Surrogate-model predictions

Crystal  Symmetry  Case  Functional  Remark  Result
Hf1 O2  Pca2_1, orthorhombic  (Be_{Hf} + Sn_{Hf}) complex  estimated HSE06  -  binding energy E_b ((Be_{Hf}-Sn_{Hf})[2−] from Be_{Hf}[2−] + Sn_{Hf}[0], energy released on pairing) 0.3 eV
Ga1 N1  -  (Mg_{Ga} + C_{i}) complex  surrogate HSE06  shallow levels aren't counted  (+/0) charge transition level above the VBM 1.69 eV
α-quartz GeO2  P3121  C on O's site next to Y on Ge's site  ML-HSE06  -  binding energy E_b ((C_{O}-Y_{Ge})[4+] from C_{O}[3+] + Y_{Ge}[+], energy released on pairing) 3.89 eV
bixbyite In2O3  Ia-3  interstitial F next to interstitial N  ML-estimated HSE06  -  binding energy E_b ((F_{i}-N_{i})[2+] from F_{i}[0] + N_{i}[2+], energy released on pairing) 0.97 eV
As1 Ga1  -  Ta interstitial migration, doubly positive  ML-predicted r²SCAN  -  migration barrier 1.82 eV
ordered Hf0.5Zr0.5O2  Pc, monoclinic  (Mg_{Hf} + Mn_{Zr}) complex, an ordered alloy  surrogate HSE06  shallow levels aren't counted  (+/0) charge transition level above the VBM 1.09 eV
zircon (ZrSiO4)  -  (Ag_{Zr} + La_{Zr}) complex  ML-HSE06  shallow levels aren't counted  (+/0) charge transition level above the VBM 0.11 eV
diamond cubic Si  Fd-3m  Ba on Si's site next to interstitial vanadium (V, which isn't a vacancy)  ML-estimated HSE06  -  binding energy E_b ((Ba_{Si}-vanadium_{i})[0] from Ba_{Si}[−] + vanadium_{i}[+], energy released on pairing) 1.71 eV
hexagonal BN  -  (Cl_{N} + Si_{N}) complex  ML-estimated HSE06  -  binding energy E_b (neutral pair from neutral constituents, energy released on pairing) 2.74 eV
θ-Al2O3  C2/m, monoclinic  As interstitial migration, singly positive  ML-HSE06  -  migration barrier 0.48 eV
Ge  -  (B_{Ge} + Br_{Ge}) complex  ML-predicted HSE06  -  binding energy E_b (neutral pair from neutral constituents, energy released on pairing) 1.02 eV
monoclinic ZrO2  P2_1/c, monoclinic  (Hf_{Zr} + Sn_{Zr}) complex  ML-estimated HSE06  shallow levels aren't counted  (0/2−) charge transition level above the VBM 4.18 eV
4H-SiC  P6_3mc, hexagonal  W interstitial migration, triply positive  surrogate r²SCAN  -  migration barrier 2.19 eV
rutile SnO2  -  (Mg_{Sn} + Na_{Sn}) complex  estimated HSE06  -  binding energy E_b ((Mg_{Sn}-Na_{Sn})[0] from Mg_{Sn}[0] + Na_{Sn}[0], energy released on pairing) 1.92 eV
rutile TiO2  -  (Cu_{i} + O_{i}) complex  ML-estimated HSE06  shallow levels aren't counted  (−/2−) charge transition level above the VBM 3.28 eV
hexagonal La2O3  P-3m1  Na on La's site next to Zr on La's site  estimated HSE06  -  binding energy E_b ((Na_{La}-Zr_{La})[+] from Na_{La}[0] + Zr_{La}[+], energy released on pairing) 0.57 eV
α-quartz SiO2  P3221  Na on Si's site next to Zr on Si's site  surrogate HSE06  -  binding energy E_b ((Na_{Si}-Zr_{Si})[2−] from Na_{Si}[2−] + Zr_{Si}[0], energy released on pairing) 0.59 eV
tetragonal SrTiO3  I4/mcm, tetragonal  Cd interstitial migration, doubly positive  ML-estimated HSE06  -  migration barrier 1.01 eV
C  Fd-3m, cubic  (S_{C} + Ti_{C}) complex  ML-predicted HSE06  -  binding energy E_b (Fermi level at the valence band maximum, energy released on pairing) 0.12 eV
Al1 N1  -  (C_{N} + Ga_{N}) complex  surrogate HSE06  -  binding energy E_b ((C_{N}-Ga_{N})[+] from C_{N}[0] + Ga_{N}[+], energy released on pairing) 2.12 eV
WS2  P63/mmc  In migration by the interstitial mechanism, bulk 2H, charge +3  ML-r²SCAN  -  migration barrier 1.23 eV
cubic Y2O3  Ia-3  Ag on Y's site next to interstitial O  estimated HSE06  shallow levels aren't counted  (−/2−) charge transition level below the CBM 3.64 eV